Neural-network predictions for known or invented materials (not calculations):

Sr3Y2P4 (P42/m), O on P's site; ML-HSE06 hybrid DFT (remark: further charges may be stable); transition level above valence band (+1/0): 1.4 eV
Zr₂HfCa₃N₆ (C2/m), La dopant on a Ca site; ML-HSE06 hybrid DFT (remark: further charges may be stable); transition level above valence band (+1/0): 1.4 eV
Cs₆BSb₃ (P2₁/m), Sb on the Cs site; ML-HSE06 hybrid DFT (remark: further charges may be stable); transition level above valence band (+1/0): 0.3 eV
In2TiO5 (Pnma), Sn on In's site; ML-r2SCAN with HSE06 band edges (remark: further charges may be stable); transition level above valence band (+1/0): 3.6 eV